Surrogate-model predictions

- hexagonal CdS(11-20)/orthorhombic P2O5(100) interface: ML-predicted r²SCAN+rVV10 work of separation 0.1 J/m²
- orthorhombic PtSi(100)/tetragonal TbVO4(110) interface: ML-predicted r²SCAN+rVV10 (remark: this method failed a lab check: work of separation) work of separation 1.4 J/m²
- P4/mmm NbRu(101) on C2/m TiO(001): ML-predicted r²SCAN+rVV10 work of separation 3.2 J/m²
- P-31m Ta2N(10-10) on P2/c InTaO4(010): ML-predicted r²SCAN+rVV10 (remark: this method failed a lab check: work of separation) work of separation 3.2 J/m²
- tetragonal MgTa2O6(100)/rhombohedral AgScO2(01-12) interface: ML-predicted r²SCAN+rVV10 work of separation 0.9 J/m²
- hexagonal VB2(10-12)/hexagonal NiSb(10-11) interface: ML-predicted r²SCAN+rVV10 work of separation 3.8 J/m²
- tetragonal Mo2N(001)/rhombohedral Bi(01-12) interface: ML-predicted r²SCAN+rVV10 work of separation 1.7 J/m²
- cubic TiW(110) [bcc (110)]/cubic YZn(110) interface: ML-predicted r²SCAN+rVV10 work of separation 3.2 J/m²
- cubic VN(100)/hexagonal Hf2S(0001) interface: ML-predicted r²SCAN+rVV10 work of separation 3.9 J/m²
- cubic LiTl(100)/cubic Rb2Se(111) interface: ML-predicted r²SCAN+rVV10 (remark: this method failed a lab check: work of separation) work of separation 0.4 J/m²
- tetragonal AgGaS2(110)/tetragonal PtS(110) interface: ML-predicted r²SCAN+rVV10 work of separation 0.8 J/m²
- hexagonal Ru7B3(0001)/cubic Ag(111) interface: ML-predicted r²SCAN+rVV10 work of separation 3 J/m²
- cubic Cu2O(111)/cubic ZnAl2O4(111) interface: ML-predicted r²SCAN+rVV10 work of separation 2.1 J/m²
- I4/mmm TiAl3(101) on P-3m1 Ti2O(10-10): ML-predicted r²SCAN+rVV10 work of separation 3.9 J/m²
- cubic KH(110)/cubic KMgF3(110) interface: ML-predicted r²SCAN+rVV10 work of separation 0.7 J/m²
- tetragonal La2BiO2(101)/cubic LiBr(100) interface: ML-predicted r²SCAN+rVV10 (remark: this method failed a lab check: work of separation) work of separation 0.7 J/m²
- rhombohedral Mo3Te4(01-12)/orthorhombic Sc2S3(001) interface: ML-predicted r²SCAN+rVV10 (remark: this method failed a lab check: work of separation) work of separation 0.5 J/m²
- hexagonal LaGa2(0001)/trigonal Sb2Te(0001) interface: ML-predicted r²SCAN+rVV10 work of separation 2 J/m²
- P63/mmc Ti3AlC2(0001) on P63mc BeO(0001)A: ML-predicted r²SCAN+rVV10 (remark: this method failed a lab check: work of separation) work of separation 3.1 J/m²
- tetragonal CuAu(001)/tetragonal MgF2(100) interface: ML-predicted r²SCAN+rVV10 (remark: this method failed a lab check: work of separation) work of separation 0.5 J/m²
- hexagonal Co(10-11)/hexagonal Ru(10-10) interface: ML-predicted r²SCAN+rVV10 work of separation 4.7 J/m²
- Pm-3m YMg(110) on P-31m Ta2N(0001): ML-predicted r²SCAN+rVV10 work of separation 3.6 J/m²
- orthorhombic PdSi(011)/hexagonal YbSi2(11-20) interface: ML-predicted r²SCAN+rVV10 work of separation 1.9 J/m²
- Pnma PtSi(100) on Fm-3m ErSb(100): ML-predicted r²SCAN+rVV10 work of separation 1.7 J/m²